Surrogate-model predictions

ML-r2SCAN+rVV10 predicts that I41/amd YSi2(001) on P-3m1 Mg3Sb2(0001) (remark: this method failed a lab check: work of separation) has a work of separation per unit area of 0.99 J/m2.
ML-r2SCAN+rVV10 predicts that I4/mmm MoSi2(110) on P-3m1 CaZn2P2(0001) (remark: this method failed a lab check: work of separation) has a work of separation per unit area of 1.56 J/m2.